The ML-estimated linear expansion coefficient of DyMn5MoGe6 is on the order of 9 10⁻⁶/K.